orthorhombic Ag<sub>2</sub>GeOS<sub>2</sub>(110) surface (Cmc2<sub>1</sub>) / ML-r²SCAN / estimated E<sub>gap</sub> at the surface: 0.94 eV
tetragonal MgZrN<sub>2</sub>(001) surface (I4<sub>1</sub>/amd) / ML-r²SCAN / estimated E<sub>gap</sub> at the surface: 0.85 eV
orthorhombic RbAgUSe<sub>3</sub>(011) surface (Cmcm) / ML-r2SCAN+rVV10 / estimated E<sub>gap</sub> at the surface: 0.12 eV
Ni3B7O13Br (F-43c), (110) surface / ML-r²SCAN / estimated E<sub>gap</sub> at the surface: 2.36 eV